Y3Re3GeC4 (space group P-3) / ML-r2SCAN (remark: without LO-TO splitting) / highest zone-center phonon frequency 867 cm⁻¹
Ta2Sb3Te3O3 (space group P4/mmm) / ML-r2SCAN+rVV10 (remark: without LO-TO splitting) / highest zone-center phonon frequency 588 cm⁻¹
Ta2Mo3W3O16 (space group I-42m) / ML-PBEsol+U (remark: without LO-TO splitting) / highest zone-center phonon frequency 820 cm⁻¹
SiAsSe (space group Pnna) / ML-r2SCAN+rVV10 (remark: without LO-TO splitting) / highest zone-center phonon frequency 487 cm⁻¹